Approximate values: calculated results with some random noise added.

Estimated migration barrier ΔE<sub>m</sub> in all three dimensions (upper limit) for interstitial C (C<sub>i</sub>) diffusion in wurtzite ZnO (P6<sub>3</sub>mc, q=+4) (approximate r2SCAN meta-GGA): about 1.6 eV.
For the Φ<sub>Bp</sub> of a ReO<sub>3</sub> contact to 4H-SiC(000-1) (remark: this method failed its lab check), approximate r²SCAN with HSE06 band edges yields about 2.5 eV.
With the approximate r2SCAN meta-GGA functional, the vacancy formation energy (E<sub>vf</sub>) for W-vacancy-assisted migration of W-site Ti in bcc W (Im-3m) works out to 4.0 eV.
For the Zn–C complex (Zn<sub>Si</sub>–C<sub>Si</sub>) in diamond cubic Si (Fd-3m), the E<sub>bind</sub> (positive = bound) for (C<sub>Si</sub>-Zn<sub>Si</sub>) (q = -2) formed from C<sub>Si</sub> (q = 0) + Zn<sub>Si</sub> (q = -2) at the approximate r2SCAN meta-GGA level of theory is 0.12 eV.
Density functional theory with approximate r2SCAN meta-GGA puts the highest transition state energy for dopant hopping for O-vacancy-assisted migration of O-site C in rutile TiO<sub>2</sub> (P4<sub>2</sub>/mnm, q=0) (remark: The test that the top is a first-order saddle didn't settle) at 1.51 eV.
Using approximate r²SCAN+rVV10 with HSE06 band edges, we find that the conduction-band offset (film minus the substrate) for BaZnO<sub>2</sub>(01-12) (P3<sub>1</sub>21) grown on CuI(110) (F-43m) is 0.07 eV.
The value we adopt for the approximate r²SCAN (VASP, relaxed) segregation energy E<sub>seg</sub> from the bulk of an amorphous Ti<sub>0.33</sub>(Si,Ge)0.67 contact on Si<sub>0.5</sub>Ge<sub>0.5</sub> (sample 2) with the Ge atom at site 4 of layer 1 (coordinated to 2 Ti, 2 Ge and 1 Si) replaced by C is about 0.78 eV.
If you need the E(solute at interface) − E(solute in bulk In<sub>0.5</sub>Ga<sub>0.5</sub>P) for Te in place of As or P at the interface of In0.5Ga0.5P on GaAs(001) (1.56×10¹⁴ per cm²), approximate HSE06 hybrid DFT gives 0.0 eV.
Result for the vacancy–Be complex (V<sub>B</sub>–Be<sub>B</sub>) in c-BN (remark: Be_B–v_B(-3) may not be converged; Be_B–v_B(-4) may not be converged; Be_B–v_B can rearrange into a lower defect), approximate HSE06 hybrid DFT level, (3-/4-) charge transition level below the CBM: 1.36 eV.
For the Φ<sub>Bn</sub> for MnAs(10-10) (P6<sub>3</sub>/mmc) deposited on PtO<sub>2</sub>(010) (Pnnm) (remark: this method failed a lab check: a barrier's change between two metals on one substrate), the approximate r²SCAN+rVV10 with HSE06 band edges value is about 1.07 eV.
The approximate HSE06 + spin-orbit coupling functional places the conduction-band offset (second layer minus the first layer) for the Ga<sub>0.625</sub>Al<sub>0.375</sub>Sb/AlSb interface on a (001) GaSb substrate at about 0.23 eV.
The unrelaxed W<sub>ad</sub> that approximate r2SCAN meta-GGA assigns to IrSn in contact with a-ZrO<sub>2</sub> (remark: a learned potential made the glass) is about 0.51 J/m2.
